At the ML-r²SCAN+rVV10 level, Ta(111)/1L ZrNCl shows a work of adhesion W_adh for rigid separation of 1.0 J m⁻².
According to ML-r2SCAN meta-GGA, a-SiO2/(Na,Mg)O_x/a-HfO2 (Na:Mg = 75:25 in the interlayer) (remark: a learned potential made the glass; this method failed a lab check; the HfO2 is largely crystalline) has a threshold voltage shift of -1.32 V.
According to ML-r²SCAN+rVV10, the Sr6Ta2O11(100) surface (space group P1) has a surface energy per unit area of 1.1 J m⁻².
According to an ML model of the study of a defect (r²SCAN+rVV10, against HSE06's band edges), interstitial H in Sn2Sb2Se5 (space group P-3m1) (remark: further charges may be stable) has a defect formation energy at mid-gap under the most favorable growth conditions of 1.2 eV.
At the ML-HSE06 hybrid DFT level, Cl vacancy in Rb4CuNiCl2F6 (space group Aea2) (remark: further charges may be stable) shows a (0/−1) charge transition level above the VBM of 3.6 eV.
According to ML-RPBE, the InPdSi(021) surface (space group Pmmn) has a hydrogen adsorption energy calculated with the RPBE functional of -0.1 eV.
According to ML-r2SCAN meta-GGA, Mg2In9Bi (space group P4/mmm) has a formation energy per atom of 0.0 eV atom⁻¹.
According to ML-r2SCAN meta-GGA, BeB2O4 (space group I-4) (remark: without LO-TO splitting) has a top zone-centre optical mode of 1076 cm-1.
According to ML-r²SCAN+rVV10, SrPdGa (space group Pnma) has an incompressibility of 63 GPa.
At the ML-HSE06 hybrid DFT level, the K2SiS3(010) surface (space group Cmc2_1) (from the bulk band edges) shows an E_vac − E_VBM of 4.6 eV.
According to ML-r²SCAN with HSE06 band edges, a PdSn/Ga2AsSb(001) Schottky junction (remark: this method failed a lab check) has a Schottky barrier Φ_n of 0.2 eV.
According to ML-r2SCAN meta-GGA, amorphous Ga2O3-SiO2-GeO2 (molar ratio 40.8:43.7:15.5) (remark: a learned potential made the glass) has an ε_s of 8.
At the ML-r²SCAN+rVV10 level, amorphous Se57Si27Sb16 (remark: a learned potential made the glass) shows a formation energy E_f of -0.3 eV atom⁻¹.
According to ML-r²SCAN+rVV10 with HSE06 band edges, graphite/1L BiOBr (remark: this method failed a lab check) has a Schottky barrier Φ_n of -0.2 eV.
According to ML-r²SCAN+rVV10, the (100) surface of Ca5Sn2Sb2 (space group Cmce) has a surface energy per unit area of 0.7 J m⁻².
According to an ML model of a learned potential, amorphous SiO2-Al2O3 (molar ratio 84.4:15.6) has a ρ_mass of 2.3 g cm⁻³.
According to ML-r2SCAN meta-GGA, the CsHo2Te3(10-15) surface (space group P-6m2) has a work function Φ of 2.7 eV.
According to ML-r²SCAN with HSE06 band edges, Mg-site Ge in ordered Mg0.5Zn0.5TeP2 (space group I-4) (remark: further charges may be stable) has a (+1/0) charge transition level above the VBM of 0.9 eV.
At the ML-r2SCAN meta-GGA level, the Zr3In2(001) surface (space group I4/mmm) shows a surface energy per unit area of 1.3 J m⁻².
According to ML-vdW-DF-cx, Dy2NCl3 (space group C2/m) has a formation energy per atom of -2.3 eV atom⁻¹.
At the ML-HSE06 hybrid DFT level, K3HTe (space group Pm-3m) shows an estimated E_g of 3.8 eV.
According to ML-r²SCAN+U and HSE06, Zn18Ga3FeCo2O27 (space group P-1) has an ε(0) of 11.
According to ML-HSE06 hybrid DFT, LiMgInP2 (space group I2_12_12_1) has an estimated E_g of 2.1 eV.
At the ML-HSE06 hybrid DFT level, S-site N in Ga2V2S5 (space group P-3m1) (remark: further charges may be stable) shows a (0/−1) charge transition level above the VBM of 0.4 eV.